Machine-learning estimates, not calculations

## wurtzite GaN (space group P63mc, No. 186), phosphorus-nitrogen pair (P_Ga–N_i)
estimated HSE results
binding energy for (P_Ga-N_i)^{1+} from P_Ga^{2+} + N_i^{1-} (energy cost of separating the pair): 2.54 eV

## β-Ga2O3, tantalum-nickel pair (Ta_Ga–Ni_i)
surrogate HSE results
binding energy for (Ta_Ga-Ni_i)^{1+} from Ta_Ga^{1+} + Ni_i^{0} (energy cost of separating the pair): 0.21 eV

## 4H-SiC (space group P63mc, No. 186), arsenic-zinc pair (AsC–ZnC)
ML-estimated HSE results
binding energy for (As_C-Zn_C)^{2+} from As_C^{1+} + Zn_C^{1+} (energy cost of separating the pair): -0.09 eV

## monoclinic HfO2 (space group P21/c, No. 14), hafnium-oxygen pair (Hf_i–O_i)
ML-estimated HSE results
binding energy for Fermi level at the host's own trapped hole's level (energy cost of separating the pair): -1.23 eV

## zinc-blende GaAs (space group F-43m), Cl on As's site next to a vacancy of Ga
ML-estimated HSE results
binding energy for n-type limit, EF = Ec (energy cost of separating the pair): 2.02 eV

## ordered Hf0.5Zr0.5O2 (space group Pc, No. 7), beryllium-cobalt pair (Be_Hf–Co_i), long-range-ordered alloy
ML-HSE results
binding energy for (Be_Hf-Co_i)^{2+} from Be_Hf^{1-} + Co_i^{3+} (energy cost of separating the pair): 2.86 eV

## theta-Al2O3, boron-calcium pair (BAl–CaAl)
estimated HSE results
binding energy for neutral defects (energy cost of separating the pair): 0.94 eV

## C (space group Fd-3m), Ca on C's site next to interstitial F
estimated HSE results
binding energy for (Ca_C-F_i)^{0} from Ca_C^{1+} + F_i^{1-} (energy cost of separating the pair): 3.32 eV

## cubic BAs (space group F-43m, No. 216), carbon-calcium pair (CAs–CaB)
ML-estimated HSE results
binding energy for (C_As-Ca_B)^{1+} from C_As^{1-} + Ca_B^{1+} + h⁺ (energy cost of separating the pair): 1.62 eV

## A-La2O3, calcium-phosphorus pair (CaLa–PLa)
ML-predicted HSE results
binding energy for (Ca_La-P_La)^{4-} from Ca_La^{1-} + P_La^{3-} (energy cost of separating the pair): -0.19 eV

## zinc-blende ZnSe (space group F-43m), Fe on Zn's site next to interstitial Fe
ML-estimated HSE results
binding energy for neutral defects (energy cost of separating the pair): 0.33 eV

## CuAu-I ordered In0.5Ga0.5As, oxygen-silicon pair (OAs–SiIn), long-range-ordered alloy
ML-predicted HSE results
binding energy for (O_As-Si_In)^{2+} from O_As^{1+} + Si_In^{1+} (energy cost of separating the pair): 0 eV

## diamond cubic Si, tellurium-sodium pair (Te_Si–Na_i)
ML-predicted HSE results
binding energy for neutral defects (energy cost of separating the pair): 0.41 eV

## 2H-WSe2, lanthanum-tantalum pair (LaW–TaW)
surrogate HSE results
binding energy for neutral defects (energy cost of separating the pair): 0.72 eV

## monoclinic ZrO2 (space group P21/c), Re on Zr's site next to W on Zr's site
estimated HSE results
binding energy for (Re_Zr-W_Zr)^{2+} from Re_Zr^{1+} + W_Zr^{1+} (energy cost of separating the pair): 0.04 eV

## β-Si3N4 (space group P63/m, No. 176), boron-lithium pair (BSi–LiSi)
ML-predicted HSE results
binding energy for (B_Si-Li_Si)^{4-} from B_Si^{1-} + Li_Si^{3-} (energy cost of separating the pair): -1.6 eV

## tungstenite (WS2) (space group P63/mmc, No. 194), titanium-yttrium pair (TiW–YW)
ML-HSE results
binding energy for (Ti_W-Y_W)^{1-} from Ti_W^{0} + Y_W^{1-} (energy cost of separating the pair): 0.44 eV

## wurtzite AlN (space group P63mc), La on Al's site next to a vacancy of Al
ML-HSE results
binding energy for (La_Al-V_Al)^{1-} from La_Al^{0} + V_Al^{1-} (energy cost of separating the pair): 1.08 eV

## wurtzite ZnO (space group P63mc), As on Zn's site next to C on O's site
surrogate HSE results
binding energy for (As_Zn-C_O)^{1+} from As_Zn^{1+} + C_O^{0} (energy cost of separating the pair): 1.92 eV

## zinc-blende InP (space group F-43m), Fe on In's site next to Se on P's site
surrogate HSE results
binding energy for n-type limit, EF = Ec (energy cost of separating the pair): 0.57 eV

## c-In2O3, iron-vacancy pair (FeIn–VIn)
ML-predicted HSE results
binding energy for neutral defects (energy cost of separating the pair): 0.33 eV

## diamond-cubic Ge, vacancy-potassium pair (V_Ge–K_i)
surrogate HSE results
binding energy for neutral defects (energy cost of separating the pair): 1.51 eV

## 2H-MoS2, selenium-sodium pair (Se_S–Na_i)
surrogate HSE results
binding energy for (Se_S-Na_i)^{1+} from Se_S^{0} + Na_i^{1+} (energy cost of separating the pair): -0.06 eV

## InGaZnO4 (space group P2/m, No. 10), tungsten-fluorine pair (W_Ga–F_i), long-range-ordered alloy
estimated HSE results
binding energy for (W_Ga-F_i)^{1+} from W_Ga^{2+} + F_i^{1-} (energy cost of separating the pair): 1.02 eV